* Cu3SbPdCl2O5 (I4_1md): ML-hybrid DFT (HSE06) predicted E_g 0.62 eV
* niobium technetium oxide Nb4Tc2O17 (P321): ML-hybrid DFT (HSE06) predicted E_g 3.01 eV
* LiCaGaAl2N4 (P42/m): ML-hybrid DFT (HSE06) predicted E_g 4.17 eV
* Sr2ScCo9 intermetallic (R-3m): ML-hybrid DFT (HSE06) predicted E_g 0.00 eV
* lutetium hafnium nitride Lu2Hf3N6 (C2/m): ML-hybrid DFT (HSE06) predicted E_g 1.44 eV
* KTlIn2I4 (P2/m): ML-hybrid DFT (HSE06) predicted E_g 2.22 eV
* Zn2O(AsO3)2 (Pa-3): ML-hybrid DFT (HSE06) predicted E_g 3.79 eV
* TbInSiO5 (Imma): ML-DD-r2SCANH with spin-orbit coupling (remark: 4f levels left out) predicted E_g 5.99 eV